A fitted model's guesses for materials that may not exist (not calculations).

ML-DFT-HSE06 predicts that Y on Bi's site in Ba2BiInS5 (Cmc21) (remark: further charges may be stable) has a trap level Et − Ev (0/-1) of 2.34 eV.

ML-r2SCAN with HSE06 band edges gives an O monovacancy in Sr₂BiSbO₆ (#12) (remark: further charges may be stable) a trap level Et − Ev (0/-1) of 2.73 eV.

ML-DFT-HSE06 predicts that a C-on-O substitution in strontium metasilicate (#14) (remark: further charges may be stable) has a trap level Et − Ev (0/-1) of 3.72 eV.

ML-DFT-HSE06 gives N vacancy in RbSr(N3)3·H2O (P-1) (remark: further charges may be stable) a trap level Et − Ev (0/-1) of 4.68 eV.